## ordered In1.5Ga0.5S3 (space group R-3, No. 148)
ML-r2SCANh results
ε_inf: 6.93

## melt-quenched amorphous Nb2O5/SiO2-doped TiO2 (11.7 mol% Nb2O5 and 11.2 mol% SiO2)
ML-r2SCAN+rVV10 results
remark: a learned potential made the glass
ρ: 3.90 g/cc

## C2H5AgN3O3PSe2(1-10) surface (space group P-1, No. 2), from the bulk band edges
ML-DFT-HSE06 results
ionization potential (IP): 6.18 eV

## junction between MgS1−xSex (x = 0.5625) and In0.125Al0.875As0.375P0.625 on Si0.5Ge0.5(110)
ML-HSE06 with spin–orbit coupling results
remark: this method failed a lab check
conduction band offset of the second layer with respect to the first layer: -0.27 eV

## LiTlSnCl6 (space group P2, No. 3)
ML-r2SCAN+rVV10 results
mh*: 1.54 m0

## CaZnSi2As4 (space group I-4, No. 82)
ML-DFT-r2SCAN results
ε_inf: 10.7

## Ni(O2)2S2 (space group Pca21, No. 29)
ML-r2SCAN+rVV10 results
mh*: 4.2 m0

## Y8Al7Zn5Os4 (space group P4/mmm)
ML-DFT-r2SCAN results
bulk modulus B0: 96 GPa

## ordered BaHf0.5Ti0.5O3 (space group P4mm, No. 99), tungsten at the hafnium position, Δμ at the growth limit of lowest defect ΔHf
ML-r2SCAN with HSE06 band edges results
remark: further charges may be stable
defect formation energy E^f for a mid-gap Fermi level: -1.15 eV

## Hf3CoNi3As4 (space group Pm, No. 6)
ML-DFT-r2SCAN results
predicted VBM–CBM gap: 0.00 eV

## tetragonal TiSb2(112)/cubic YPtSb(110)
ML-r2SCAN+rVV10 with HSE06 band edges results
remark: this method failed a lab check
Schottky barrier height for electrons: 0.72 eV

## trigonal Co2AlSi2(01-11)/rhombohedral GaGeTe(0001) interface
ML-r2SCAN+rVV10 results
remark: this method failed a lab check
work of separation: 0.43 J m⁻²

## cubic Ag(100)/orthorhombic YFeO3(001)
ML-r2SCAN+rVV10 with HSE06 band edges results
remark: this method failed a lab check
Schottky barrier height for electrons: 1.17 eV

## Mg2YSn (space group P4/nmm), (001) surface
ML-DFT-r2SCAN results
work function: 3.48 eV

## SrMg5Ga10O21 (space group P21212, No. 18), chlorine at the oxygen position
ML-DFT-HSE06 results
remark: further charges may be stable
transition level ε(0/+1) measured from the VBM: 4.72 eV

## (XeF2)(C2S4) (space group P1), (110) surface
ML-r2SCAN+rVV10 results
ionization potential (IP): 6.34 eV